Rough figures, taken from calculations and perturbed at random.

What does approximate DFT (r2SCAN) give for the maximum E_saddle among steps that move the dopant of V(Ti)-mediated Au(Ti) diffusion in hcp titanium (P6₃/mmc)? about 0.77 eV.
Using approximate DFT (r2SCAN), we find that the maximum E_saddle among steps that move the dopant for V(C)-mediated N(C) diffusion in diamond-cubic carbon (Fd3̄m, net charge 0, unpaired electrons: 1) is about 5.07 eV.
The approximate hybrid DFT (HSE06) data give the maximum E_saddle among steps that move the dopant for V(Mg)-mediated Cu(Mg) diffusion in magnesium oxide (doubly negative, unpaired electrons: 1) (remark: The lowest form has the vacancy as far from the guest as the definition allows, so they may repel, and be kept together only by the definition) as 1.03 eV.
Approximate DFT (r2SCAN) puts the maximum E_saddle among steps that move the dopant for V(Ag)-mediated Nb(Ag) diffusion in silver at about 1.31 eV.
At the approximate DFT (r2SCAN) level, the maximum E_saddle among steps that move the dopant for V(Nb)-mediated Cu(Nb) diffusion in niobium is 0.6 eV.
Going by approximate DFT (r2SCAN), the maximum E_saddle among steps that move the dopant for V(Ti)-mediated Re(Ti) diffusion in C54 titanium disilicide (Fddd) (remark: In r2SCAN the search met a form with two or more host atoms on other elements' sites, 1.6 eV under the path's top) should be 5.2 eV.
